amorphous Hf86Nb14 oxide by ML-r²SCAN with HSE06's shift (remark: a learned potential made the glass; this method failed a lab check) => estimated Tauc gap 4.44 eV
amorphous Mg61Hf39 oxide by ML-r²SCAN with HSE06's shift (remark: a learned potential made the glass; this method failed a lab check) => estimated Tauc gap 5.42 eV
a-Ga41Mg5Te54 (at.%) by ML-r²SCAN with HSE06's shift (remark: a learned potential made the glass; this method failed a lab check) => estimated Tauc gap 1.13 eV
a-Sn13Ge30Te27Se30 (at.%) by ML-r²SCAN with HSE06's shift (remark: a learned potential made the glass; this method failed a lab check) => estimated Tauc gap 0.62 eV